Properties predicted by machine learning for possibly hypothetical materials (not first-principles results).

## amorphous Ca<sub>0.62</sub>La<sub>0.38</sub>O<sub>1.19</sub>
ML-r2SCAN+rVV10 results
remark: a learned potential made the glass
formation energy per atom: -3.23 eV per atom

## amorphous Sb19Zr11Se70
ML-r2SCAN+rVV10 results
remark: a learned potential made the glass
formation energy per atom: -0.39 eV per atom

## amorphous Ge<sub>32</sub>S<sub>31</sub>Te<sub>37</sub>
ML-r2SCAN+rVV10 results
remark: a learned potential made the glass
formation energy per atom: -0.09 eV per atom

## amorphous Zr79Si16La5 oxide
ML-r2SCAN+rVV10 results
remark: a learned potential made the glass
formation energy per atom: -3.56 eV per atom

## amorphous Al<sub>0.68</sub>Si<sub>0.22</sub>Ba<sub>0.1</sub>O<sub>1.56</sub>
ML-r2SCAN+rVV10 results
remark: a learned potential made the glass
formation energy per atom: -3.19 eV per atom

## amorphous S<sub>19</sub>Sb<sub>40</sub>Te<sub>41</sub>
ML-r2SCAN+rVV10 results
remark: a learned potential made the glass
formation energy per atom: -0.07 eV per atom

## amorphous Sb47Ti21Se19Te13
ML-r2SCAN+rVV10 results
remark: a learned potential made the glass
formation energy per atom: -0.27 eV per atom

## amorphous Ca<sub>0.51</sub>Al<sub>0.32</sub>La<sub>0.17</sub>O<sub>1.245</sub>
ML-r2SCAN+rVV10 results
remark: a learned potential made the glass
formation energy per atom: -3.31 eV per atom

## amorphous Ga<sub>0.76</sub>Si<sub>0.24</sub>O<sub>1.62</sub>
ML-r2SCAN+rVV10 results
remark: a learned potential made the glass
formation energy per atom: -2.24 eV per atom

## amorphous Zr<sub>0.92</sub>Ba<sub>0.08</sub>O<sub>1.92</sub>
ML-r2SCAN+rVV10 results
remark: a learned potential made the glass
formation energy per atom: -3.64 eV per atom

## amorphous Co55Te18C16Ni11
ML-r²SCAN results
remark: a learned potential made the glass
formation energy per atom: 0.23 eV per atom

## amorphous Ca54Ta46 oxide
ML-r2SCAN+rVV10 results
remark: a learned potential made the glass
formation energy per atom: -3.23 eV per atom

## amorphous Hf<sub>23</sub>Sn<sub>8</sub>Te<sub>69</sub>
ML-r2SCAN+rVV10 results
remark: a learned potential made the glass
formation energy per atom: -0.46 eV per atom

## amorphous S<sub>21</sub>Se<sub>31</sub>Ti<sub>48</sub>
ML-r2SCAN+rVV10 results
remark: a learned potential made the glass
formation energy per atom: -1.14 eV per atom

## amorphous Si40Hf23Ti23La14 oxide
ML-r2SCAN+rVV10 results
remark: a learned potential made the glass
formation energy per atom: -3.34 eV per atom

## amorphous Si59Ni41 oxynitride with 84% N
ML-r2SCAN+rVV10 results
remark: a learned potential made the glass
formation energy per atom: -1.06 eV per atom

## amorphous Ag<sub>10</sub>Se<sub>84</sub>Ti<sub>6</sub>
ML-r2SCAN+rVV10 results
remark: a learned potential made the glass
formation energy per atom: -0.02 eV per atom

## amorphous Ta<sub>0.48</sub>Al<sub>0.36</sub>Ge<sub>0.16</sub>O<sub>2.06</sub>
ML-r2SCAN+rVV10 results
remark: a learned potential made the glass
formation energy per atom: -2.87 eV per atom

## amorphous Al<sub>0.62</sub>Hf<sub>0.27</sub>Sr<sub>0.11</sub>O<sub>1.58</sub>
ML-r2SCAN+rVV10 results
remark: a learned potential made the glass
formation energy per atom: -3.40 eV per atom

## amorphous C51H49 at 1.646 g/cm³
ML-r2SCAN+rVV10 results
remark: a learned potential made the glass
formation energy per atom: 0.09 eV per atom

## amorphous S<sub>66</sub>Si<sub>16</sub>Te<sub>18</sub>
ML-r2SCAN+rVV10 results
remark: a learned potential made the glass
formation energy per atom: -0.29 eV per atom

## amorphous Mg<sub>0.35</sub>Al<sub>0.25</sub>Si<sub>0.23</sub>Hf<sub>0.17</sub>O<sub>1.525</sub>
ML-r2SCAN+rVV10 results
remark: a learned potential made the glass
formation energy per atom: -3.19 eV per atom

## amorphous Zr<sub>0.7</sub>Al<sub>0.24</sub>Si<sub>0.06</sub>O<sub>1.88</sub>
ML-r2SCAN+rVV10 results
remark: a learned potential made the glass
formation energy per atom: -3.52 eV per atom

## amorphous As<sub>44</sub>Se<sub>11</sub>Te<sub>45</sub>
ML-r2SCAN+rVV10 results
remark: a learned potential made the glass
formation energy per atom: 0.10 eV per atom